Properties predicted by machine learning for possibly hypothetical materials.

1. BaCu4F12 (Im-3), (100) surface: ML-r²SCAN ΔE_ads(OOH) at the r²SCAN level 4.42 eV